Estimates for ideal, clean interfaces

| crystal | functional | remark | work of separation [J/m²] |
|---|---|---|---|
| P63/mmc Hf3Al3C5(0001) on C2/c BiO2(100) | estimated r2SCAN+rVV10 | this method failed a lab check: work of separation | 2.96 |
| I-42d CuGaSe2(101) on P63/mmc WSe2(0001) | estimated r2SCAN+rVV10 | - | 0.22 |
| I4/m Nb$_{21}$S$_8$(100) on top of R$\bar{3}$ MgPSe$_3$(0001) | estimated r2SCAN+rVV10 | this method failed a lab check: work of separation | 2.12 |
| Pd(111)–Ta-ended TaN(10$\bar{1}$2) (tungsten carbide structure) interface | estimated r2SCAN+rVV10 | this method has passed no lab check, and failed one on pairs that react | 4.86 |
| I4/m Ti$_4$O$_5$(001) on top of P2$_1$/c MoO$_2$(010) | estimated r2SCAN+rVV10 | - | 2.15 |
| P63mc BeO(10-10) on I4/mmm Ca4Sb2O(001) | estimated r2SCAN+rVV10 | - | 0.59 |
| F$\bar{4}$3m VFeSb(100) on top of P4mm BaTiO$_3$(100) | estimated r2SCAN+rVV10 | - | 1.67 |
| Pm-3m HoRh(110) on F-43m GaAs(110) | estimated r2SCAN+rVV10 | this method failed a lab check: work of separation | 2.11 |
| P$\bar{4}$m2 AlInAs$_2$(100) [zincblende (110)] on top of Pa$\bar{3}$ PtAs$_2$(100) | estimated r2SCAN+rVV10 | - | 1.46 |
| Pm$\bar{3}$m MgPd(110) on top of P$\bar{1}$ CaGe$_2$O$_5$(010) | estimated r2SCAN+rVV10 | this method failed a lab check: work of separation | 0.92 |
| P6/mmm LaZn$_5$(10$\bar{1}$0) on top of Fm$\bar{3}$m Al(110) | estimated r2SCAN+rVV10 | - | 2.86 |
| P-6m2 MoC(10-10) on F-43m ZnTe(111)B | estimated r2SCAN+rVV10 | this method failed a lab check: work of separation | 0.78 |
| Immm V$_3$B$_4$(001) on top of Fm$\bar{3}$m Au(100) | estimated r2SCAN+rVV10 | - | 4.43 |
| P6/mmm LaZn$_5$(11$\bar{2}$1) on top of Pm$\bar{3}$n W(110) | estimated r2SCAN+rVV10 | - | 3.48 |
| Pm$\bar{3}$m Ni$_3$Si(111) on top of Fm$\bar{3}$m YSe(100) | estimated r2SCAN+rVV10 | - | 2.26 |
| Fm-3m Au(110) on I4/mmm Ba2HfS4(001) | estimated r2SCAN+rVV10 | this method failed a lab check: work of separation | 1.01 |